Machine-learning estimates, not calculations

Compound & Symmetry & Case & Method & Remark & Result \\
\hline
alpha-quartz SiO2 & P3221 & nitrogen on the oxygen site beside iron in place of one silicon atom & ML-predicted HSE06 & shallow levels aren't counted & location of ε(+2/+1) above the valence band edge 0.53 eV \\
zinc-blende GaAs & - & F_As-Zr_Ga pair & ML-predicted HSE06 & shallow levels aren't counted & transition level above valence band (+3/+1) 0.26 eV \\
wurtzite GaN & P63mc & Cl atom occupying a N site paired with a Ni interstitial & surrogate HSE06 & shallow levels aren't counted & position of the +3/+2 level above the VBM 0.62 eV \\
zinc-blende ZnSe & - & Zn occupying one Se site and Fe on the Zn sublattice on neighbouring sites & surrogate HSE06 & shallow levels aren't counted & ε(+2/+1) − E_V 1.35 eV \\
beta-Ga2O3 & - & Sr on Ga's site next to interstitial F & ML-estimated HSE06 & shallow levels aren't counted & position of the 0/-1 level above the VBM 1.33 eV \\
monoclinic HfO2 & P21/c & single Nb atom replacing Hf next to Si on the O sublattice & estimated HSE06 & shallow levels aren't counted & thermodynamic -2/-3 level above the valence band 5.14 eV \\
theta-Al2O3 & C2/m & H atom at an interstitial site beside Te at an O site & ML-estimated HSE06 & shallow levels aren't counted & E(+3/+2) − E_VBM 1.02 eV \\
2H-WSe2 & P63/mmc & first-neighbour pair formed by substitutional Na on the W site and one Si atom in place of a host W atom & estimated HSE06 & shallow levels aren't counted & (-2/-3) level measured from the valence band maximum 1.18 eV \\